Estimates for ideal, clean interfaces

| crystal | theory | remark | interfacial work of separation [J m-2] |
|---|---|---|---|
| Cu3Al(001)/Tb2O2Te(101) interface | ML-r2SCAN+rVV10 | this method failed a lab check: work of separation | 1.24 |